# Estimates from a network trained on simulations for real and hypothetical materials

When Pt3Sn on AlGaN2(0001) is calculated with ML-r²SCAN, the interface energy is 0.96 J/m².
We ran ML-r2SCAN+rVV10 on monoclinic CsAuS3 in No. 15 and found that its predicted band gap is 2.13 eV.
When the Ni–Bi antisite pair in cubic Ni3Bi4O6F6 in No. 217 (charge: 0) is calculated with ML-r2SCAN+U, the energy to exchange two nearby atoms is 2.63 eV.
We ran ML-r²SCAN on tetragonal TlSr4O5 in No. 87 and found that its energy of formation is -2.49 eV/atom.
When TiC/Ge(110) is calculated with ML-r²SCAN, the interface energy is 0.69 J/m².
We ran ML-HSE06 on BaCaO2 in I41/amd and found that its electronic permittivity is 3.57.
When LiCaMoF6 in P42nm (at 300 K) is calculated with ML-r2SCAN+U, the isotopically pure lattice thermal conductivity is 2.26 W/(m K).
We ran ML-r2SCAN and HSE06 on ScBi2O4Br in P4/mmm and found that its electronic permittivity is 5.33.
When orthorhombic Sr3Ni2Pt9 in No. 71 is calculated with ML-r²SCAN, the energy of formation is -0.58 eV/atom.
When K3LiHf2O6 in C2/m is calculated with ML-r²SCAN, the energy of formation is -2.82 eV/atom.
We ran ML-HSE06 on Al3Ge2As3 in R3m and found that its predicted band gap is 1.17 eV.
We ran ML-HSE06 on a (110) slab of monoclinic ZrSi2O6 in No. 15 (from the bulk band edges) and found that its ionization energy is 8.20 eV.
When P-3m1 La2O2S(0001) on I-43d Bi4Si3O12(100) is calculated with ML-r2SCAN+rVV10 with HSE06 band edges, the valence offset (film less substrate) is 1.01 eV.
We ran ML-r2SCAN with HSE06's shift on amorphous B20.7Si12.3P3.3O63.8 (remark: a learned potential made the glass; this method failed a lab check) and found that its predicted Tauc gap is 7.99 eV.
When amorphous Si0.62B0.27Al0.11O1.81 is calculated with ML-r2SCAN+rVV10 (remark: a learned potential made the glass), the density is 2.14 g/cm³.
We ran ML-r2SCAN+rVV10 on triclinic ordered Mg2CdBiO6 in No. 1 and found that its energy of formation is -1.76 eV/atom.
We ran ML-r2SCAN with HSE06 band edges on an O_F center in triclinic Sr2Tm3GeO7F3 in No. 1 (remark: further charges may be stable; 4f levels left out) and found that its transition level above valence band (0/-1) is 1.47 eV.
We ran ML-r²SCAN on Ir3Nb in contact with a-HfSiO4 (remark: a learned potential made the glass) and found that its unrelaxed work of separation is 1.44 J/m².
When tetragonal Zr3Mn2Ga in No. 123 is calculated with ML-PBEsol, the phonon-limited resistivity at 300 K is 57 μΩ cm.
When rhombohedral Cs3AgTe2 in No. 167 is calculated with ML-r2SCAN+rVV10, the mean electron mass is 0.37 m_e.
When a Ga0.5Al0.5Sb/Al0.875In0.125Sb heterostructure grown on GaSb(001) is calculated with ML-HSE06 + SOC (remark: this method failed a lab check), the electron barrier from the first layer into the second is 0.04 eV.
When a V_Sn^{0} center in orthorhombic RhSnS in No. 61 (at the Sn-rich extreme) is calculated with ML-r²SCAN, the defect formation energy is 3.34 eV.
We ran ML-r2SCAN+rVV10 on monoclinic Sr2(O2)Br3 in No. 12 and found that its hole mass is 11.9 m_e.
When triclinic SrLaZrScSiO8 in No. 1 is calculated with ML-r2SCAN+U, the shear modulus is 85 GPa.